Surrogate-model predictions for real and hypothetical materials (not simulated directly).

Formula	Symmetry	Theory	Electron effective mass m_n* (density of states) [m₀]
Ra2CrPaO6	Fm-3m	ML-r2SCAN+U	19
Rb2VI5	Cm	ML-r2SCAN+U+rVV10	7
Se₁₆H₂₀MnNb₈O₆	P1̄	ML-r2SCAN+rVV10	4
Ni₁₀Mn₃O₁₆	C2/m	ML-r2SCAN+U	2.6
LiKMgBr₄	Imma	ML-r2SCAN+rVV10	0.4
Si₂₇H₃₂C₉N₄	Pccn	ML-r2SCAN+rVV10	2.6
KAgTeCl₆	P2₁2₁2₁	ML-r2SCAN+rVV10	4
Cs₃YMn₄F₁₄	P4₂	ML-r2SCAN+U	0.5
Sc₂Co₆Re₃TcO₂₀	P31m	ML-r2SCAN	7
PbMoF₆	C2/m	ML-r2SCAN+U	12
RaB4Se7	Pmn21	ML-r2SCAN	1.1
KNaTiS₃	C2/c	ML-r2SCAN	3